# Surrogate-model predictions for possibly hypothetical materials

Compound	Symmetry	System	Theory	Remark	Result
Ga0.9375Al0.0625N/Al0.8125In0.1875N, pseudomorphic on Cd0.0625Zn0.9375O(0001)	-	-	ML-HSE06 + SOC	this method failed a lab check	conduction band lineup (In0.1875Al0.8125N measured from Al0.0625Ga0.9375N) 0.3 eV
Sr4SnBi3F20	P-1	Zn atom occupying a Bi lattice site, at the defect's most favorable μ limit	ML-r²SCAN+rVV10 with HSE06 band edges	further charges may be stable	formation energy (EF = Eg/2) 0.4 eV